Task: estimate the ML-r2SCAN meta-GGA result for Sc3P (#182).
Answer: estimated VBM–CBM gap 0.00 eV

Q: What does ML-r2SCAN meta-GGA give for ScGaO3 (#33)?
A: The estimated VBM–CBM gap is 4.35 eV.